formula & symmetry & system & functional & result \\
\hline
MnZrSnO6 & P42nm & 300 K & ML-r2SCAN+U & median speed (heat carriers) 3.8 km/s \\
ordered Li2Cd0.5Zn0.5S2 & P-42m & - & ML-DFT (r2SCAN) & electron mass (along c) 0.3 m_e \\
Sr2RhGa & R3m & - & ML-r2SCAN+rVV10 & unscreened plasma energy of free electrons 3.8 eV \\
GaCrF6 & R-3 & - & ML-r2SCAN+U & vibrational free energy (50 K) 61 meV/atom \\
As3Ga2Sn4 & C2/m & - & ML-DFT (r2SCAN) & interband ε2 (2 eV) 25 \\
HfZnGa & P-6m2 & - & ML-DFT (r2SCAN) & reflectance (450 nm) 46 % \\
BaAu2BiP & Pmn21 & - & ML-r2SCAN+rVV10 & states at Fermi level 0.21 per eV per atom \\
CoBiF6 & R-3m & - & ML-r2SCAN+U & Curie Weiss temperature -46 K \\
Al2TaGa3 & P4/mmm & - & ML-DFT (r2SCAN) & unscreened plasma energy of free electrons 5.8 eV \\
CaZnTiO4 & I4mm & - & ML-DFT (r2SCAN) & strongest infrared line 189 cm-1 \\
HfNi9Zn2 & P4/mmm & - & ML-DFT (r2SCAN) & unscreened plasma energy of free electrons 3.5 eV \\
Na3Ca3GdMg2O9 & R-3c & 300 K & ML-DFT (r2SCAN) & four phonon percent of heat carrying phonons scattering 9 \\
LaCu2HgSbSe6 & P-1 & - & ML-r2SCAN+SOC & valence spin splitting 0.0 meV \\
Ag2P4Mg5 & P2/m & - & ML-DFT (r2SCAN) & formation energy with spin-orbit coupling -0.5 eV/atom \\
Gd3Zr3Zn19Cu6 & P4mm & - & ML-DFT (r2SCAN) & highest plasma frequency 4.1 eV \\
Cu5GeIn4 & Pmmm & - & ML-DFT (r2SCAN) & interband ε2 (5 eV) 5.3 \\